# Approximate values from a learned model for known or invented materials (not first-principles results)

crystal; space group; method; surface formation energy [J m⁻²]
Y4Sr3S8 (131); C2/m, monoclinic; ML-r2SCAN+rVV10; 0.68